Estimates, from a fitted model

The material of interest, Sr3Zn2Fe2O5S2, has an ML-estimated band gap of 1.54 eV.

The material of interest, Na2O6SiSnZn, has an ML-estimated band gap of 4.25 eV.